# Properties predicted by machine learning for known or invented materials (not simulated directly)

## Fm-3m Ir(111) on P21212 As2SO6(001)
ML-r2SCAN+rVV10 results
remark: this method failed a lab check
interfacial work of separation: 0.59 J/m^2

## hexagonal terbium (0001)/HfThO4 (110) [P-1] [baddeleyite (110)]
ML-r2SCAN+rVV10 results
remark: this method failed a lab check
interfacial work of separation: 1.78 J/m^2